Machine-learning estimates, not calculations

compound, functional, remark, work of separation W_sep [J/m²]
body-centered cubic V(100) grown on tetragonal GeO2(100), surrogate r2SCAN+rVV10, this method failed a lab check: work of separation, 5.16
face-centered cubic Rh(111) grown on rhombohedral Ti8C5(0001), surrogate r2SCAN+rVV10, -, 5.98
cubic LaPb3(111) grown on monoclinic Pt6Si5(001), surrogate r2SCAN+rVV10, -, 2.44
orthorhombic LaInO3(110) grown on tetragonal AgAlS2(103), surrogate r2SCAN+rVV10, -, 1.46
cubic Cs2PbCl6(111) grown on enargite-type Cu3PSe4(010), surrogate r2SCAN+rVV10, -, 0.32
Fm-3m Co(110) on I222 Ag2BaSnS4(100), surrogate r2SCAN+rVV10, this method failed a lab check: work of separation, 1.94
Be(0001)/KBr(001), surrogate r2SCAN+rVV10, this method failed a lab check: a work of adhesion's change between two substrates, 0.33
P6/mmm ZrB2(10-11) on Pm-3m Na3OCl(100), surrogate r2SCAN+rVV10, this method failed a lab check: work of separation, 1.5
orthorhombic perovskite SrRuO3(100) grown on orthorhombic CaBr2(010), surrogate r2SCAN+rVV10, this method failed a lab check: work of separation, 0.92
tetragonal TaRu(101) grown on hexagonal Zr(10-10), surrogate r2SCAN+rVV10, -, 4.13
cubic ZrN(100) grown on cubic CuCl(110), surrogate r2SCAN+rVV10, this method failed a lab check: work of separation, 1.08
β-Co(111) grown on cubic ScS(100), surrogate r2SCAN+rVV10, -, 2.03
R-3m YOF(0001) on C2/c Ta2O5(110), surrogate r2SCAN+rVV10, -, 0.78
Al(001) on ZrC(001) (rock salt structure), surrogate r2SCAN+rVV10, "this method has passed no lab check, and failed one on pairs that react", 2.21
orthorhombic FeAl6(100) grown on tetragonal TaAs(001), surrogate r2SCAN+rVV10, -, 3.93
orthorhombic Rb2PtS2(011) grown on cubic SrSe(100), surrogate r2SCAN+rVV10, -, 0.3
FeB-type TiB(210) grown on cubic CaTe(100), surrogate r2SCAN+rVV10, this method failed a lab check: work of separation, 1.29
hexagonal Ru7B3(0001) grown on rhombohedral SrSn2As2(0001), surrogate r2SCAN+rVV10, -, 2.31
Pnma Ni2Ge(001) on I41/amd Sn(101), surrogate r2SCAN+rVV10, -, 2.98
cubic TiN(100) grown on tetragonal TiAl(101), surrogate r2SCAN+rVV10, -, 1.96
rhombohedral Bi(01-12) grown on rhombohedral PdCoO2(01-12), surrogate r2SCAN+rVV10, -, 1.01
cubic V3Si(100) grown on monoclinic Ba3P14(010), surrogate r2SCAN+rVV10, this method failed a lab check: work of separation, 2.3
orthorhombic AuSn4(001) grown on tetragonal MnAl(001), surrogate r2SCAN+rVV10, -, 2.25
I4/mmm NbGa3(001) on P21/c NdSe2(100), surrogate r2SCAN+rVV10, this method failed a lab check: work of separation, 1.3
full-Heusler Co2FeAl(110) grown on tetragonal AlGaAs2(112) [zincblende (110)], surrogate r2SCAN+rVV10, this method failed a lab check: work of separation, 2.27
P63/mmc CuScO2(11-22) on Pbca PdSe2(001), surrogate r2SCAN+rVV10, -, 0.81
K(110) on N-ended TaN(11−21) (ε-TaN structure), surrogate r2SCAN+rVV10, "this method has passed no lab check, and failed one on pairs that react", 1.33
Fm-3m InTe(110) on R-3m RbLaO2(10-14), surrogate r2SCAN+rVV10, this method failed a lab check: work of separation, 0.5
orthorhombic AgCu2PS4(010) grown on hexagonal LaSeF(0001), surrogate r2SCAN+rVV10, -, 0.48
Rh(111)/Ta-terminated tungsten carbide-type TaN(10−11), surrogate r2SCAN+rVV10, "this method has passed no lab check, and failed one on pairs that react", 5.15
β-ZrMo2O8(20-1) grown on trigonal La2O3(0001), surrogate r2SCAN+rVV10, -, 1.5
cubic HoTl(111) grown on trigonal MgO2H2(0001), surrogate r2SCAN+rVV10, this method failed a lab check: work of separation, 1